compound	functional	remark	contact angle [°]
La(111) on a C-ended W2C(110) substrate	ML-r2SCAN+rVV10	this method failed a lab check	0
Rh(001) on TiSi2(111) (C54 structure)	ML-r2SCAN+rVV10	this method failed a lab check	48
Re(0001) on a CaMoO4(001) substrate	ML-r2SCAN+rVV10	this method failed a lab check	131
Pd(001) on a KMgF3(110) substrate	ML-r2SCAN+rVV10	this method failed a lab check	134
Mg(0001) on a corundum-structured In2O3(11−20) substrate	ML-r2SCAN+rVV10	this method failed a lab check	0
Sn(100) on Ta3N5(110) (pseudobrookite structure)	ML-r2SCAN+rVV10	this method failed a lab check	66
Y(0001) on a LaOBr(001) substrate	ML-r2SCAN+rVV10	this method failed a lab check	117
Sb(0001) on SnO2(110) (rutile structure)	ML-r2SCAN+rVV10	this method failed a lab check	1
Rh(001) on an IrO2(110) substrate	ML-r2SCAN+rVV10	this method failed a lab check	93
Mg(0001) on a brookite-structured TiO2(110) substrate	ML-r2SCAN+rVV10	this method failed a lab check	22
Ni(111) on an OsB2(110) substrate	ML-r2SCAN+rVV10	this method failed a lab check	39
K(110) on PbF2(111) (fluorite structure)	ML-r2SCAN+rVV10	this method failed a lab check	9
Ni(111) on an InTaO4(010) substrate	ML-r2SCAN+rVV10	this method failed a lab check	108
Cd(0001) on an YF3(010) substrate	ML-r2SCAN+rVV10	this method failed a lab check	111
Pd(111) on a Nb2C(0001) substrate	ML-r2SCAN+rVV10	this method failed a lab check	0
Cu3Au(111) on an Al2SiO5(101) substrate	ML-r2SCAN+rVV10	this method failed a lab check	125
Cu(111) on CaTiO3(001) (orthorhombic perovskite structure)	ML-r2SCAN+rVV10	this method failed a lab check	119
W(110) on an AlF3(01−12) substrate	ML-r2SCAN+rVV10	this method failed a lab check	145
Pt(111) on N-ended Ti3AlN(001) (antiperovskite structure)	ML-r2SCAN+rVV10	this method failed a lab check	0
Mg(0001) on a ScN(001) substrate	ML-r2SCAN+rVV10	this method failed a lab check	67
TiAl(101) on a rutile-structured SiO2(110) substrate	ML-r2SCAN+rVV10	this method failed a lab check	105
Ca(111) on a SrMoO4(112) substrate	ML-r2SCAN+rVV10	this method failed a lab check	5
Sn(100) on CaCO3(10−14) (calcite structure)	ML-r2SCAN+rVV10	this method failed a lab check	112
Mo(110) on a baddeleyite-structured ZrO2(001) substrate	ML-r2SCAN+rVV10	this method failed a lab check	111